Er2Fe2Pb (space group Cmmm) was studied in ML-r²SCAN, where its reflectivity at 550 nm equals 50 %.